Estimated by a model fitted to DFT

- zinc-blende ZnSe, one Sn atom in place of a host Zn atom adjacent to a single Ba atom replacing Zn: surrogate HSE06 energy lowering upon pairing, Ba_Zn(0) + Sn_Zn(0) → Ba_Zn–Sn_Zn(0) 0.07 eV
- diamond-cubic Ge (Fd-3m), substitutional Ga on the Ge site in the first coordination shell of O at an interstitial site: estimated HSE06 binding energy of the neutral pair 0.12 eV
- hafnon (HfSiO4), first-neighbour pair formed by C on the Hf sublattice and one Mg atom in place of a host Hf atom: ML-estimated HSE06 binding energy (attraction positive) for C_Hf(+2) + Mg_Hf(0) → C_Hf–Mg_Hf(+2) 1.16 eV
- wurtzite GaN, S_N-Si_N complex: surrogate HSE06 Fermi-level-dependent binding energy at the valence band's top -0.82 eV
- HfO2 (Pca21), P_O-Fe_i pair: ML-HSE06 energy gain upon P_O(+3) + Fe_i(+2) → P_O–Fe_i(+5) 0.03 eV
- α-quartz SiO2, Nb atom occupying a Si site paired with a C atom at an interstitial site: ML-predicted HSE06 binding energy (positive if they attract) (Fermi level at the conduction band's bottom) 0.34 eV
- quartz-type GeO2, nearest-neighbor pair of Mg in place of one Ge atom and Al at a Ge site: ML-estimated HSE06 binding energy (positive if they attract) (between neutral defects) 1.34 eV
- β-Si3N4, Al on Si's site next to Li on Si's site: surrogate HSE06 binding energy of the complex formed via Al_Si(-1) + Li_Si(-3) → Al_Si–Li_Si(-4) -1.86 eV
- tetragonal rutile SnO2, gallium substituting for tin next to interstitial copper: ML-predicted HSE06 complex binding energy with E_F at the conduction band's bottom 0.9 eV
- 3C-SiC, one Te atom in place of a host Si atom as a nearest neighbour of a single Y atom replacing C: ML-HSE06 fixed-charge binding energy (q = +2) 0.87 eV
- MgO (Fm-3m), complex of Ga in place of one Mg atom and a N interstitial: ML-predicted HSE06 defect-pair binding energy for Ga_Mg(+1) + N_i(0) → Ga_Mg–N_i(+1) 0.2 eV
- h-BN, empty B lattice site next to one Cu atom in an interstitial position: ML-estimated HSE06 association energy for v_B(-2) + Cu_i(+1) → v_B–Cu_i(-1) 5.94 eV